Machine-learning estimates, not calculations

Compound & Method & Remark & Work of separation [J/m²] \\
\hline
film of hexagonal lithium peroxide (10$\bar{1}$0) on tetragonal lanthanum copper oxyselenide (100) & ML-estimated r2SCAN+rVV10 & - & 0.6 \\
sodium(110)/potassium chloride (001) stack & ML-estimated r2SCAN+rVV10 & this method failed a lab check: a work of adhesion's change between two substrates & 0.2 \\
film of trigonal zirconium ditelluride (0001) on body-centered cubic radium(100) & ML-estimated r2SCAN+rVV10 & - & 1 \\
film of face-centered cubic lead(111) on tetragonal V$_3$B$_2$(100) & ML-estimated r2SCAN+rVV10 & - & 2.5 \\